Ba4Nb2SiWO14 (Pca21) was studied in ML-r²SCAN, where its me* equals 2.52 m0.